These calculated values have been blurred a little, so none is exact

[approximate HSE06] monoclinic HfO₂, S-S pair (SO–SO) (remark: a level of S_O–S_O may be missing): association energy (S_O× + S_O× -> (S_O–S_O)×, positive = bound) = 0.7 eV